Estimates, from a fitted model

Columns: ML-estimated formation enthalpy [eV per atom]; ML-estimated characteristic Debye temperature [kelvin]; ML-estimated volume per atom [Å³]
Ba4Fe6O13 = -2.3, 340, 15.73
CaNi5 = -0.14, 410, 13.74
SrPdAs2O7 = -1.8, 320, 14.44
BaSc2 = -0.03, 190, 34.5
Cs4CdF6 = -2.8, 170, 23.5
Ca3Be2Cl10 = -2.4, 240, 25.2
Cs3Eu3Fe2Se8 = -1.5, 150, 31.6
IrF4 (Pnma, no. 62) = -1.5, 210, 13.02
NbV4CrNiAu2 = -0.13, 320, 14.46
RhSi3 = -0.15, 440, 14.54
FeAg2SnSe4 = -0.31, 180, 25.8
B5Bi2F21 = -2.8, 260, 13.39
Eu3FeSe6 = -1.6, 200, 25.1
Mg5Ga3 = -0.17, 310, 19.94
Rb2Ni3Te4 = -0.54, 140, 28.9
CsBi4F13 = -2.5, 220, 15.55
Ni2Au9 = 0.02, 190, 15.79
Sr5Pr8Cu4O21 = -3.0, 390, 14.30
Cd2Si7S16 = -0.8, 280, 23.0
MgO2 = -2.1, 820, 9.47
NiSn4 = -0.16, 230, 22.3
SeI4 = 0.03, 100, 40.2
Na2S3 = -0.8, 270, 22.4
Fe3Mo4Se13S = -0.51, 210, 21.2